ML estimates for real and hypothetical materials (not simulated directly).

When the interface of In₀.₁₂₅Ga₀.₈₇₅As₀.₀₆₂₅P₀.₉₃₇₅ with Ga₀.₃₁₂₅Al₀.₆₈₇₅As (substrate: GaP(110)) is calculated with ML-HSE06 + SOC, the predicted energy gap of In₀.₁₂₅Ga₀.₈₇₅As₀.₀₆₂₅P₀.₉₃₇₅ is 1.89 eV.
We ran ML-HSE06 + SOC on In0.25Ga0.75P/In0.125Ga0.875P on InAs0.75P0.25(001) and found that its predicted energy gap of In₀.₂₅Ga₀.₇₅P is 0.62 eV.
We ran ML-HSE06 + SOC on the interface of In₀.₅₆₂₅Al₀.₄₃₇₅As₀.₄₃₇₅Sb₀.₅₆₂₅ with GaSb (substrate: InAs(001)) and found that its predicted energy gap of In₀.₅₆₂₅Al₀.₄₃₇₅As₀.₄₃₇₅Sb₀.₅₆₂₅ is 0.89 eV.
We ran ML-HSE06 + SOC on In0.0625Ga0.9375P0.125Sb0.875/InAs0.625P0.375 on GaSb(001) and found that its predicted energy gap of In₀.₀₆₂₅Ga₀.₉₃₇₅P₀.₁₂₅Sb₀.₈₇₅ is 0.466 eV.
We ran ML-HSE06 + SOC on the interface of Mg₀.₁₈₇₅Cd₀.₀₆₂₅Zn₀.₇₅O with Mg₀.₁₂₅Cd₀.₁₈₇₅Zn₀.₆₈₇₅O (substrate: ZnO(0001)) and found that its predicted energy gap of Mg₀.₁₈₇₅Cd₀.₀₆₂₅Zn₀.₇₅O is 2.70 eV.
When GaAs0.4375Sb0.5625/Al0.6875Ga0.3125As0.25Sb0.75 on AlAs0.25Sb0.75(001) is calculated with ML-HSE06 + SOC, the predicted energy gap of GaAs₀.₄₃₇₅Sb₀.₅₆₂₅ is 0.414 eV.
When the interface of GaP₀.₁₂₅As₀.₈₇₅ with AlSb₀.₅As₀.₅ (substrate: In₀.₈₅Ga₀.₁₅As(110)) is calculated with ML-HSE06 + SOC, the predicted energy gap of GaAs₀.₈₇₅P₀.₁₂₅ is 0.317 eV.
When the interface of Ge₀.₅Si₀.₅ with In₀.₁₂₅Ga₀.₈₇₅As₀.₈₇₅Sb₀.₁₂₅ (substrate: GaAs(001)) is calculated with ML-HSE06 + SOC, the predicted energy gap of Si₀.₅Ge₀.₅ is 0.87 eV.